Estimated by a model fitted to DFT

* YCo5(10-10)/Y2C(10-14) junction: ML-predicted r2SCAN+rVV10 ideal work of separation 3.36 J/m^2
* IrO2(100)/LaSb(100) junction: ML-predicted r2SCAN+rVV10 ideal work of separation 2.49 J/m^2
* I4/mcm V5Si3(100) on Pm-3m LaSn3(100): ML-predicted r2SCAN+rVV10 ideal work of separation 3.33 J/m^2
* LiPb(11-20)/monoclinic Ga2O3(100) junction: ML-predicted r2SCAN+rVV10 (remark: this method failed a lab check: work of separation) ideal work of separation 0.73 J/m^2
* Cu3Ge(001)/LaNbO4(010) junction: ML-predicted r2SCAN+rVV10 (remark: this method failed a lab check: work of separation) ideal work of separation 0.68 J/m^2
* Cmcm CrB(010) on Fm-3m LaH2(111): ML-predicted r2SCAN+rVV10 ideal work of separation 2.24 J/m^2
* Pm-3m LaZn(110) on R-3 CaSnO3(0001): ML-predicted r2SCAN+rVV10 (remark: this method failed a lab check: work of separation) ideal work of separation 1.1 J/m^2
* I-4 Cu2ZnSnSe4(100) on P4/nmm SrHCl(001): ML-predicted r2SCAN+rVV10 ideal work of separation 0.24 J/m^2
* RuB2(100)/RbLuS2(0001) junction: ML-predicted r2SCAN+rVV10 (remark: this method failed a lab check: work of separation) ideal work of separation 0.43 J/m^2
* ScAl3(110)/NaF(100) junction: ML-predicted r2SCAN+rVV10 (remark: this method failed a lab check: work of separation) ideal work of separation 0.58 J/m^2
* PdCu3(110)/Sb2Te3(0001) junction: ML-predicted r2SCAN+rVV10 (remark: this method failed a lab check: work of separation) ideal work of separation 1.57 J/m^2
* FeSn(0001)/BaTe3(101) junction: ML-predicted r2SCAN+rVV10 (remark: this method failed a lab check: work of separation) ideal work of separation 1.48 J/m^2
* P6/mmm SrPd5(0001) on F-43m NdPdBi(110): ML-predicted r2SCAN+rVV10 (remark: this method failed a lab check: work of separation) ideal work of separation 2.94 J/m^2
* ZnTe(111)B/InP(111)A junction: ML-predicted r2SCAN+rVV10 ideal work of separation 1.55 J/m^2
* C2/m CoGe(100) on F-43m HfPdSn(100): ML-predicted r2SCAN+rVV10 (remark: this method failed a lab check: work of separation) ideal work of separation 2.73 J/m^2
* CaMg2N2(10-11)/MgWO4(010) junction: ML-predicted r2SCAN+rVV10 ideal work of separation 0.88 J/m^2
* La(001) on Pd2Si(11−21) (Fe2P structure): ML-predicted r2SCAN+rVV10 (remark: this method has passed no lab check, and failed one on pairs that react) ideal work of separation 2.77 J/m^2
* Si3Ge(110) [diamond structure (100)]/Mg2Ge(111) junction: ML-predicted r2SCAN+rVV10 ideal work of separation 1.54 J/m^2
* MgPd(110)/Ga4GeO8(20-1) junction: ML-predicted r2SCAN+rVV10 (remark: this method failed a lab check: work of separation) ideal work of separation 0.95 J/m^2
* ScS(100)/Sr2B2O5(001) junction: ML-predicted r2SCAN+rVV10 (remark: this method failed a lab check: work of separation) ideal work of separation 0.79 J/m^2
* WSi2(001)/FePt(101) junction: ML-predicted r2SCAN+rVV10 ideal work of separation 3.77 J/m^2
* IrO2(100)/Na3P(10-10) junction: ML-predicted r2SCAN+rVV10 (remark: this method failed a lab check: work of separation) ideal work of separation 2.03 J/m^2
* NiAl(110)/Ca3SnO(110) junction: ML-predicted r2SCAN+rVV10 (remark: this method failed a lab check: work of separation) ideal work of separation 1.3 J/m^2
* PdAs2(111)/rhombohedral Al2O3(0001) junction: ML-predicted r2SCAN+rVV10 (remark: this method failed a lab check: work of separation) ideal work of separation 0.89 J/m^2
* PbS(100)/AgLaOS(102) junction: ML-predicted r2SCAN+rVV10 ideal work of separation 0.98 J/m^2
* Os(0001) on O-ended PtCoO2(0001) (delafossite structure): ML-predicted r2SCAN+rVV10 (remark: this method has passed no lab check, and failed one on pairs that react) ideal work of separation 3.31 J/m^2
* BP(100)/ThNiSn(110) junction: ML-predicted r2SCAN+rVV10 ideal work of separation 2.79 J/m^2
* SrTl(111)/AuZn(100) junction: ML-predicted r2SCAN+rVV10 ideal work of separation 1.99 J/m^2
* Mg(0001)–Y-terminated YB2(0001) (aluminium diboride structure) interface: ML-predicted r2SCAN+rVV10 (remark: this method has passed no lab check, and failed one on pairs that react) ideal work of separation 1.63 J/m^2
* Im-3m Ta(111) on I4/m Ga2Te5(100): ML-predicted r2SCAN+rVV10 (remark: this method failed a lab check: work of separation) ideal work of separation 3.28 J/m^2
* SrSi6N8(010)/Si2N2O(110) junction: ML-predicted r2SCAN+rVV10 ideal work of separation 2.95 J/m^2
* Zn(0001)–Pd2Si(11−21) (Fe2P structure) interface: ML-predicted r2SCAN+rVV10 (remark: this method has passed no lab check, and failed one on pairs that react) ideal work of separation 1.97 J/m^2